Estimated by a model fitted to DFT

P63mc CdSe(11-20) on Fd-3m Gd2Ti2O7(100)
functional: ML-estimated r²SCAN+rVV10
work of separation: 0.64 J/m²

HfW2(100)/CsF(100) junction
functional: ML-estimated r²SCAN+rVV10
remark: this method failed a lab check: work of separation
work of separation: 1.06 J/m²

Ti2C(110)/SnS(100) junction
functional: ML-estimated r²SCAN+rVV10
remark: this method failed a lab check: work of separation
work of separation: 2.55 J/m²

Immm Rb2PtS2(011) on P-3m1 SrMg2N2(10-11)
functional: ML-estimated r²SCAN+rVV10
work of separation: 0.48 J/m²

Sr(111) on SrMoO4(001) (scheelite structure)
functional: ML-estimated r²SCAN+rVV10
remark: this method failed a lab check: a work of adhesion's change between two substrates
work of separation: 0.9 J/m²

Pt6Si5(001)/NiAs(10-11) junction
functional: ML-estimated r²SCAN+rVV10
work of separation: 2.71 J/m²

I41md TaP(001) on Fm-3m Ni(110)
functional: ML-estimated r²SCAN+rVV10
work of separation: 4.87 J/m²

Sn(101)/monoclinic Al2O3(100) junction
functional: ML-estimated r²SCAN+rVV10
remark: this method failed a lab check: work of separation
work of separation: 0.32 J/m²

P4/mmm TiAlN2(110) [rock salt (100)] on Fm-3m Li2Se(110)
functional: ML-estimated r²SCAN+rVV10
remark: this method failed a lab check: work of separation
work of separation: 0.56 J/m²

VP(10-10)/Mo2C(010) junction
functional: ML-estimated r²SCAN+rVV10
work of separation: 3.6 J/m²

Im-3m W(110) on Im-3 CoSb3(110)
functional: ML-estimated r²SCAN+rVV10
remark: this method failed a lab check: work of separation
work of separation: 3.29 J/m²

Ni3S2(01-12)/Mo3Si(110) junction
functional: ML-estimated r²SCAN+rVV10
work of separation: 4.56 J/m²

β-Co(111)/RbLaO2(10-14) junction
functional: ML-estimated r²SCAN+rVV10
remark: this method failed a lab check: work of separation
work of separation: 0.79 J/m²

TiO2(112) (I41/amd)/CaO(100) junction
functional: ML-estimated r²SCAN+rVV10
work of separation: 0.6 J/m²

film of RuAl(110) on fluorite-type SrF2(111)
functional: ML-estimated r²SCAN+rVV10
remark: this method failed a lab check: a work of adhesion's change between two substrates
work of separation: 0.49 J/m²

Fm-3m HfC(100) on P63/mmc Ti(0001)
functional: ML-estimated r²SCAN+rVV10
work of separation: 3.46 J/m²